Neural-network predictions for real and hypothetical materials:

At the ML-r2SCAN with HSE06's shift level, amorphous Hf46Zr33Si21 oxide (remark: a learned potential made the glass; this method failed a lab check) shows an estimated Tauc gap of 5.41 eV.